# Values estimated by a neural network for known or invented materials

Mo(110) on LaInO3(001) (orthorhombic perovskite structure) / ML-r2SCAN+rVV10 (remark: this method failed a lab check) / work of separation W_sep: 2.78 J/m2
Re(0001)/α-MoB-structured MoB(112) stack / ML-r2SCAN+rVV10 (remark: this method failed a lab check) / work of separation W_sep: 5.05 J/m2
Cr(110)/Al-terminated γ-LiAlO2-structured LiAlO2(101) stack / ML-r2SCAN+rVV10 (remark: this method failed a lab check) / work of separation W_sep: 2.07 J/m2
Ba(110)/trigonal boria-structured B2O3(01−11) stack / ML-r2SCAN+rVV10 (remark: this method failed a lab check) / work of separation W_sep: 0.75 J/m2
Sb(0001) on Ti2N(111) (anti-rutile structure) / ML-r2SCAN+rVV10 (remark: this method failed a lab check) / work of separation W_sep: 1.31 J/m2
Na(110)/Ca-terminated orthorhombic perovskite-structured CaSnO3(010) stack / ML-r2SCAN+rVV10 (remark: this method failed a lab check) / work of separation W_sep: 0.60 J/m2
RuAl(110)/V-terminated A15-structured V3Si(111) stack / ML-r2SCAN+rVV10 (remark: this method failed a lab check) / work of separation W_sep: 4.29 J/m2
Au(001)/rutile-structured ZnF2(110) stack / ML-r2SCAN+rVV10 (remark: this method failed a lab check) / work of separation W_sep: 0.57 J/m2
CuAu(101)/rutile-structured MgF2(101) stack / ML-r2SCAN+rVV10 (remark: this method failed a lab check) / work of separation W_sep: 0.48 J/m2
Hf(0001)/B-terminated aluminium diboride-structured ZrB2(0001) stack / ML-r2SCAN+rVV10 (remark: this method failed a lab check) / work of separation W_sep: 6.49 J/m2
Mg(0001)/B-type pentoxide-structured Nb2O5(111) stack / ML-r2SCAN+rVV10 (remark: this method failed a lab check) / work of separation W_sep: 1.36 J/m2
Mo(110) on HfGeO4(001) (scheelite structure) / ML-r2SCAN+rVV10 (remark: this method failed a lab check) / work of separation W_sep: 2.24 J/m2